compound & symmetry & case & method & remark & trap level E$_t$ − E$_v$ (-/0) [eV] \\
\hline
Sr2InRuO6 & P21/c & W on In's site & ML-hybrid DFT (HSE06) & further charges may be stable & 2.56 \\
Ba$_2$RaAl$_2$As$_4$ (barium radium aluminum arsenide) & C2/m & beryllium-for-aluminum substitution & ML-r²SCAN+rVV10 with HSE06 band edges & further charges may be stable & 0.04 \\
GeTe & R3m & Ga on Te's site & ML-r²SCAN+rVV10 with HSE06 band edges & further charges may be stable & 0.00 \\
C$_5$H$_5$AgBrN$_3$O$_3$ & P2$_1$2$_1$2 & vacant nitrogen site & ML-DD-RSH-CAM & further charges may be stable & 3.48 \\